Estimated by a model fitted to DFT

trigonal SiTe2(0001)/α2-Ti3Al(0001) interface
functional: ML-r2SCAN+rVV10
work of separation per unit area: 2.51 J/m2

cubic LaRh2(111)/cubic LuRh2(111) interface
functional: ML-r2SCAN+rVV10
work of separation per unit area: 4.03 J/m2